Values estimated by a neural network for possibly hypothetical materials

Q: What does ML-r2SCAN give for amorphous S38Si37Se17Te8 (remark: a learned potential made the glass)?
A: The low-frequency dielectric constant is 5.64.